The standard ML-estimated lattice constant a of lead zirconium titanium oxide (PbZr₀.₃₆Ti₀.₆₄O₃) [P4mm] is 3.67 Å. The standard ML-estimated lattice constant a of tantalum thallium vanadium chloride (Ta₆Tl₂VCl₁₈) [R-3] is 9.4 Å.